At the ML-DFT (r2SCAN) level, AlBeNO3Si in P6_3/m shows a mean lattice thermal conductivity with one isotope of each element at 300 K by the Boltzmann equation in r2SCAN of 42 W/(m K).
At the ML-DFT (r2SCAN) level, CeO8Sr6 in Cc (temperature: 300) shows a mean lattice thermal conductivity with one isotope of each element at 300 K by the Boltzmann equation in r2SCAN of 3.13 W/(m K).
At the ML-DFT (r2SCAN) level, BO3Tl in R-3c (T = 300 K) shows an isotopically pure lattice thermal conductivity of 5.9 W/(m K).
At the ML-r2SCAN+rVV10 level, Fr2Ni3S4 in Fmmm (T = 300 K) shows an isotopically pure lattice thermal conductivity of 3.6 W/(m K).
At the ML-r2SCAN+rVV10 level, FH2LuO2 in P2_1/m (T = 300 K) shows an isotopically pure lattice thermal conductivity of 6.4 W/(m K).
According to ML-DFT (r2SCAN), CsDyLiMnPaS6 in P1 (T = 300 K) has an isotopically pure lattice thermal conductivity of 1.22 W/(m K).
According to ML-r2SCAN+rVV10, K2S5 in Cc (T = 300 K) has an isotopically pure lattice thermal conductivity of 0.51 W/(m K).
According to ML-r2SCAN+rVV10, AgAlSSe in Cc (T = 300 K) has an isotopically pure lattice thermal conductivity of 0.72 W/(m K).
At the ML-DFT (r2SCAN) level, Ag2S11Ta2V2 in Imm2 (T = 300 K) shows an isotopically pure lattice thermal conductivity of 1.84 W/(m K).
At the ML-r2SCAN+rVV10 level, CuGaTe4Zn2 in I-4 (temperature: 300) shows a mean lattice thermal conductivity with one isotope of each element at 300 K by the Boltzmann equation in r2SCAN of 13.2 W/(m K).
According to ML-r2SCAN+rVV10, CsH4Rh in C2/c (T = 300 K) has an isotopically pure lattice thermal conductivity of 2.90 W/(m K).
According to ML-DFT (r2SCAN), C2H6BaN4O5 in P-1 (temperature: 300) has a mean lattice thermal conductivity with one isotope of each element at 300 K by the Boltzmann equation in r2SCAN of 1.19 W/(m K).
At the ML-r2SCAN+U level, F3O3Rh2Sc in C2/m (T = 300 K) shows an isotopically pure lattice thermal conductivity of 19.7 W/(m K).
At the ML-DFT (r2SCAN) level, BaZn4SbPdPtO11 in P21/c (at 300 K) shows an isotopically pure lattice thermal conductivity of 4.3 W/(m K).
According to ML-DFT (r2SCAN), Ag2Cd17S18 in P-42_1m (temperature: 300) has a mean lattice thermal conductivity with one isotope of each element at 300 K by the Boltzmann equation in r2SCAN of 2.20 W/(m K).
According to ML-DFT (r2SCAN), LaBi17Sc6O36 in P1 (at 300 K) has an isotopically pure lattice thermal conductivity of 1.23 W/(m K).
At the ML-DFT (r2SCAN) level, B2LaO6Sc in Cmcm (T = 300 K) shows an isotopically pure lattice thermal conductivity of 3.5 W/(m K).
At the ML-r2SCAN+rVV10 level, BeCaCd2Te4 in I-4 (T = 300 K) shows an isotopically pure lattice thermal conductivity of 1.41 W/(m K).
According to ML-r2SCAN+rVV10, RaSrMgO2 in Pm has a mean lattice thermal conductivity with one isotope of each element at 300 K by the Boltzmann equation in r2SCAN of 3.23 W/(m K).
According to ML-DFT (r2SCAN), F3Sc in P-31c (T = 300 K) has an isotopically pure lattice thermal conductivity of 3.17 W/(m K).
According to ML-r2SCAN+rVV10, AlAsO3 in P2_1/c (T = 300 K) has an isotopically pure lattice thermal conductivity of 8.5 W/(m K).
According to ML-DFT (r2SCAN), DyNaS2 in R-3m (T = 300 K) has an isotopically pure lattice thermal conductivity of 4.3 W/(m K).
At the ML-DFT (r2SCAN) level, AlAs2GaSZn in P3m1 (T = 300 K) shows an isotopically pure lattice thermal conductivity of 18.8 W/(m K).
At the ML-DFT (r2SCAN) level, LaLuN8P2Zn4 in P-1 (T = 300 K) shows an isotopically pure lattice thermal conductivity of 4.1 W/(m K).